Values estimated by a neural network for materials that may not exist (not calculations):

Task: estimate the ML-r²SCAN result for rhombohedral Cu4Ta3ScY3S9 in R-3m.
Answer: net magnetic moment 0.000 μB/atom